# Values estimated by a neural network for materials that may not exist

Calculations on the (120) surface of Rb2In2B2P4O16(OH)2 [P-1] (from the bulk band edges) with ML-HSE06 hybrid DFT yield an ionization potential of 8.57 eV.